Estimated by a model fitted to DFT

* I41/amd Sn(100) on Pm-3m ScPt(110): estimated r²SCAN+rVV10 work of separation 1.8 J/m²